# Approximate values from a learned model for known or invented materials

We ran ML-HSE06 + SOC on InAs0.6875P0.3125/Hg0.625Mg0.375S on InP(001) (remark: this method failed a lab check) and found that its electron barrier from the first layer into the second is -0.14 eV.
When a H interstitial in NaNS2O4F2 in P21/c, #14 is calculated with an ML model of the study of a defect (r2SCAN, against HSE06's band edges) (remark: further charges may be stable), the defect's formation energy in mid-gap, under the growth that favours it is 1.78 eV.
When Rb2AgSnCl8 in P-1, #2 is calculated with ML-r2SCAN+rVV10, the hole mass is 8.6 m_e.
When ZnFe(SiO4)2 in P21/m, #11 (for T = 300 K) is calculated with ML-r2SCAN+U, the isotopically pure lattice thermal conductivity is 4.7 W/(m K).
When Te on P's site in GaP in P63mc is calculated with ML-r2SCAN with HSE06 band edges (remark: further charges may be stable), the transition level above valence band (+1/0) is 2.13 eV.
When KIn5Si3As2S11 in Pm, #6 is calculated with ML-r2SCAN+rVV10 (remark: without LO-TO splitting), the highest zone-center phonon is 575 cm⁻¹.
We ran ML-r2SCAN with HSE06 band edges on a substitutional F impurity at the S site in MgBeS2 in Pna21, #33 (remark: further charges may be stable) and found that its transition level above valence band (+1/0) is 3.69 eV.
When Os (10-10) on trigonal La2O3 (01-11) is calculated with ML-r2SCAN+rVV10 with HSE06 band edges (remark: this method failed a lab check), the electron barrier is 2.43 eV.
When a neutral Sn vacancy in Y2SnN in Cmcm, #63 (μ_Sn at the Sn-rich limit) is calculated with ML-r2SCAN meta-GGA, the formation energy is 1.89 eV.
We ran ML-r2SCAN meta-GGA on ZrBe11Cu2Si6 in Amm2 and found that its shear modulus is 92 GPa.
We ran ML-r2SCAN meta-GGA on GaRuO4 in P21/c and found that its electron effective mass is 2.06 electron masses.
When GaAs0.0625P0.9375/In0.125Al0.25Ga0.625P on GaAs0.4375P0.5625(001) is calculated with ML-HSE06 + SOC (remark: this method failed a lab check), the electron barrier from the first layer into the second is -0.03 eV.
We ran ML-r2SCAN+rVV10 on Fe(110) on SnO2-ended BaSnO3(001) (cubic perovskite structure) (remark: this method failed a lab check) and found that its work of separation is 2.33 J/m².
When Cu2In7 in P-31m, #162 is calculated with ML-r2SCAN meta-GGA, the plasma frequency is 7.86 eV.
When Na2Sn2Se3 in C2/c, #15 is calculated with ML-r2SCAN+rVV10, the estimated band gap is 1.10 eV.
We ran ML-r2SCAN meta-GGA on BiCd2Cl7(100) in P21, #4 (from the bulk band edges) and found that its ionization energy is 7.88 eV.
We ran ML-r2SCAN with HSE06 band edges on the interface between VP and Si (111) (remark: this method failed a lab check) and found that its electron barrier is 0.52 eV.
When V_H migration in C18H18O2 in P-1, #2 (ion charge: 2, path: the easiest) is calculated with ML-r2SCAN on a learned potential's paths, the migration barrier is 0.68 eV.
When bismuth metasilicate in Fddd, #70 is calculated with ML-r2SCAN+U, the estimated band gap is 2.90 eV.
We ran ML-r2SCAN meta-GGA on CaAl2P2 in P63/mmc, #194 and found that its electronic permittivity by r2SCAN is 8.9.
When Ti5Cu6In in Cmmm, #65 is calculated with ML-r2SCAN meta-GGA, the estimated band gap is 0.00 eV.
When paired La-on-Pd and Pd-on-La antisites in La2ScPdGa in Cmmm, #65 (charge: 0) is calculated with ML-r2SCAN meta-GGA, the energy to exchange two nearby atoms is 1.85 eV.
We ran ML-HSE06 + SOC on the Ga0.125In0.875P/Al0.375Ga0.625As0.75P0.25 interface on GaAs(110) (remark: this method failed a lab check) and found that its electron barrier from the first layer into the second is 0.42 eV.
When the YSc0.5Al0.5O3/BiSc0.75Al0.25O3 interface on Na0.5Ag0.5SbO3(001) is calculated with an ML model of a dielectric-dependent hybrid + SOC (remark: this method failed a lab check), the hole barrier from the first layer into the second is -1.18 eV.
When Na2MgO2 in Immm, #71 is calculated with ML-r2SCAN+rVV10, the bulk modulus is 67 GPa.
We ran ML-r2SCAN+rVV10 with HSE06 band edges on RuAl (110) on a ThO2 (110) substrate and found that its electron barrier is 2.94 eV.
We ran an ML model of an optimally tuned hybrid with spin-orbit coupling on CuAu2TaS4 in R-3, #148 and found that its estimated band gap is 2.41 eV.
We ran ML-r2SCAN meta-GGA on Zr3GeIr(132) in Cmcm, #63 and found that its work function is 3.88 eV.
When a Hf2S (0001)/RbF (100) stack is calculated with ML-r2SCAN+rVV10 (remark: this method failed a lab check), the work of separation is 0.78 J/m².
We ran ML-HSE06 hybrid DFT on SrAl12Si4O27 in P-3, #147 and found that its electronic permittivity is 2.99.
When KLaGeS4 in P21, #4 is calculated with ML-r2SCAN meta-GGA, the formation energy is -1.52 eV per atom.
When antisite Te on the Tl sublattice in Tl2BaTe2 in R-3m, #166 is calculated with ML-r2SCAN+rVV10 with HSE06 band edges (remark: further charges may be stable), the transition level above valence band (+1/0) is 0.36 eV.